tetragonal LiInGeTe4 (I-4) by ML-r²SCAN+rVV10 → vibrational Helmholtz free energy at 600 K -210 meV atom⁻¹